Read every value below as a machine-learned estimate of what the stated method would give, not as a calculation or measurement. Some random noise has been added.

Next is substitutional Co on the Ga site next to Se substituting for Sb in GaSb, where ML-estimated HSE06 puts the pair binding strength (energy by which the neutral pair lies below its separate neutral constituents) at 0.4 eV.
According to ML-estimated HSE06, the attachment energy (one extra neutral interstitial joining a neutral cluster, positive if bound) for interstitial Ti held at a vacancy whose nearest neighbours include four Se in silicon equals 0.4 eV.
According to ML-estimated r2SCAN+rVV10, the film-substrate work of separation (including relaxation, with the impurity remaining on the surface where it is more stable) for a film of Ca(111) on N-ended Ta2N(11-21) (ε-Fe2N structure) with H at 1.62 monolayer coverage at the interface (remark: this method has passed no lab check, and failed one on pairs that react) equals 1.3 J/m2.
ML-estimated r2SCAN+rVV10 predicts the relaxed separation energy per unit area for the Mo(110)/rock salt-type NbC(001) interface after the addition of 3.0 atoms of B per square nanometre (remark: this method has passed no lab check, and failed one on pairs that react) to be 3.4 J/m².
For reference, the ML-estimated r2SCAN+rVV10 relaxed separation work for the Li(110)/rock salt-type HfC(110) junction incorporating 9.3 atoms/nm² of Zr (remark: this method has passed no lab check, and failed one on pairs that react) is 2.04 J/m2.
Note that the ML-estimated r2SCAN+rVV10 separation energy per unit area (after relaxation, impurity kept on the side that minimizes the energy) for Cd(0001)/Al-ended aluminium diboride-type AlB2(0001) with Cr at a coverage of 0.86 ML between film and substrate (remark: this method has passed no lab check, and failed one on pairs that react) is about 2.1 J/m2.
For substitutional Sn on the Ge site at the Ge(110) face beneath a layer of ZrGe2 (C49) (remark: an idealized interface), the ML-estimated r2SCAN bulk-to-interface transfer energy (dopant energy at the best interface site minus that in the semiconductor) is -0.4 eV.
The short answer is that the ML-estimated HSE06 neutral-pair binding energy (positive when the pair is more stable than its separate neutral parts) for a single Pt atom replacing Ge and one O atom in an interstitial position side by side in Ge (Fd-3m) is 0.3 eV.
